Surrogate-model predictions

surrogate hybrid DFT (HSE06) gives As on Ge's site next to Be on Ge's site in rutile GeO2 in P42/mnm a complex binding energy for As<sub>Ge</sub> (q = +1) + Be<sub>Ge</sub> (q = 0) → (As<sub>Ge</sub>-Be<sub>Ge</sub>) (q = +1) (> 0 is attractive) of 0.36 eV.
surrogate hybrid DFT (HSE06) predicts that P on O's site next to interstitial N in monoclinic HfO2 in P21/c has a complex binding energy for Fermi level at the host's own trapped hole's level (> 0 is attractive) of -3.23 eV.
ML-estimated hybrid DFT (HSE06) gives Sc on Mg's site next to interstitial H in MgO in Fm-3m a complex binding energy for neutral defects (> 0 is attractive) of 3.23 eV.
ML-hybrid DFT (HSE06) predicts that the Re<sub>B</sub>–Sn<sub>B</sub> center in c-BAs has a complex binding energy for Re<sub>B</sub> (q = 0) + Sn<sub>B</sub> (q = +1) → (Re<sub>B</sub>-Sn<sub>B</sub>) (q = +1) (> 0 is attractive) of 0.06 eV.